Machine-learning estimates, not calculations

Within ML-estimated r2SCAN+rVV10, TaRu(101) (P4/mmm) on top of BeO(11-20) (P6_3mc) (remark: this method failed a lab check: work of separation) is found to have an interfacial work of separation of 1.12 J/m².

Within ML-estimated r2SCAN+rVV10, Be(10-10) (P6_3/mmc) on top of ZrB2(0001) (P6/mmm) is found to have an interfacial work of separation of 4.08 J/m².

Within ML-estimated r2SCAN+rVV10, V2AlC(0001) (P6_3/mmc) on top of LiI(100) (Fm-3m) (remark: this method failed a lab check: work of separation) is found to have an interfacial work of separation of 0.96 J/m².

Within ML-estimated r2SCAN+rVV10, P4/mbm YB4(001) on Fm-3m NbC(100) is found to have an interfacial work of separation of 2.34 J/m².

Within ML-estimated r2SCAN+rVV10, Re(0001) on Ti-ended Ti2SC(0001) (211 MAX structure) (remark: this method has passed no lab check, and failed one on pairs that react) is found to have an interfacial work of separation of 5.09 J/m².

Within ML-estimated r2SCAN+rVV10, Cmcm ZrGe2(021) on I4/mmm Y2BiO2(101) is found to have an interfacial work of separation of 1.07 J/m².

LaSeF(10-10) (P6_3/mmc) on top of LaOS(201) (Cmce) was studied in ML-estimated r2SCAN+rVV10, where its interfacial work of separation equals 1.06 J/m².

ThRh3(100) (Pm-3m) on top of Ti4O5(001) (I4/m) was studied in ML-estimated r2SCAN+rVV10, where its interfacial work of separation equals 3.78 J/m².

Bi(0001) on PdCoO2(01−12) (delafossite structure) was studied in ML-estimated r2SCAN+rVV10 (remark: this method has passed no lab check, and failed one on pairs that react), where its interfacial work of separation equals 0.76 J/m².

NiB(010) (Cmcm) on top of Pd13Te3(100) (Fd-3m) was studied in ML-estimated r2SCAN+rVV10, where its interfacial work of separation equals 3.19 J/m².

Bi2Ru2O7(111) (Fd-3m) on top of V3B4(112) (Immm) was studied in ML-estimated r2SCAN+rVV10, where its interfacial work of separation equals 2.9 J/m².

Within ML-estimated r2SCAN+rVV10, TiW(111) (Fd-3m) [bcc (111)] on top of Co(10-10) (P6_3/mmc) is found to have an interfacial work of separation of 4.81 J/m².

Within ML-estimated r2SCAN+rVV10, a film of TiN(001) on YOF(0001) (remark: this method failed a lab check: a work of adhesion's change between two substrates) is found to have an interfacial work of separation of 0.57 J/m².

Within ML-estimated r2SCAN+rVV10, I4/mmm MoSi2(101) on Pnma BaCu2Se2(001) (remark: this method failed a lab check: work of separation) is found to have an interfacial work of separation of 2.18 J/m².

Within ML-estimated r2SCAN+rVV10, Ti6O(0001) (P-31c) on top of ScAl3(111) (Pm-3m) is found to have an interfacial work of separation of 3.88 J/m².

Within ML-estimated r2SCAN+rVV10, SnF4(001) (I4/mmm) on top of BaTiO3(100) (P4mm) is found to have an interfacial work of separation of 0.66 J/m².

Hf3Si2(100) (P4/mbm) on top of NaN3(01-12) (R-3m) was studied in ML-estimated r2SCAN+rVV10 (remark: this method failed a lab check: work of separation), where its interfacial work of separation equals 1.37 J/m².

Within ML-estimated r2SCAN+rVV10, Ti(0001) (P6_3/mmc) on top of CoSi(100) (P2_13) is found to have an interfacial work of separation of 4.53 J/m².

Within ML-estimated r2SCAN+rVV10, CoSi2(110) (Fm-3m) on top of YPd3(100) (Pm-3m) is found to have an interfacial work of separation of 3.58 J/m².

Pca21 ZrO2(100) on P42/mnm Bi2MgO6(100) was studied in ML-estimated r2SCAN+rVV10, where its interfacial work of separation equals 1.53 J/m².

Within ML-estimated r2SCAN+rVV10, Ta3AlC2(0001) (P6_3/mmc) on top of SrRuO3(100) (Pnma) is found to have an interfacial work of separation of 3.46 J/m².

CoGe(100) (C2/m) on top of MoSi2(001) (I4/mmm) was studied in ML-estimated r2SCAN+rVV10, where its interfacial work of separation equals 3.03 J/m².

Within ML-estimated r2SCAN+rVV10, I4/mcm Fe2B(101) on P-6m2 NbN(10-12) is found to have an interfacial work of separation of 3.69 J/m².

TiAl(001) (P4/mmm) on top of TaIr3(111) (Pm-3m) was studied in ML-estimated r2SCAN+rVV10, where its interfacial work of separation equals 5.57 J/m².

Within ML-estimated r2SCAN+rVV10, P63/mcm Ti5Si3(10-11) on Pnma LaGaO3(001) (remark: this method failed a lab check: work of separation) is found to have an interfacial work of separation of 2.3 J/m².

Within ML-estimated r2SCAN+rVV10, Ta2Si(112) (I4/mcm) on top of Pd(111) (Fm-3m) is found to have an interfacial work of separation of 4.74 J/m².

CoSn2(110) (I4/mcm) on top of AlF3(01-12) (R-3c) was studied in ML-estimated r2SCAN+rVV10 (remark: this method failed a lab check: work of separation), where its interfacial work of separation equals 0.41 J/m².

Within ML-estimated r2SCAN+rVV10, YOF(0001) (R-3m) on top of Th3N4(0001) (R-3m) is found to have an interfacial work of separation of 1.34 J/m².

Within ML-estimated r2SCAN+rVV10, C2/m CoGe(001) on Cmce BaB2Se6(001) (remark: this method failed a lab check: work of separation) is found to have an interfacial work of separation of 1.24 J/m².

Within ML-estimated r2SCAN+rVV10, Al(100) (Fm-3m) on top of P2O5(100) (Pnma) (remark: this method failed a lab check: work of separation) is found to have an interfacial work of separation of 0.29 J/m².

Within ML-estimated r2SCAN+rVV10, Na(110) (Im-3m) on top of YGe3(010) (Cmcm) is found to have an interfacial work of separation of 1.26 J/m².

Im-3m Ta(100) on Fm-3m ThN(110) was studied in ML-estimated r2SCAN+rVV10, where its interfacial work of separation equals 2.89 J/m².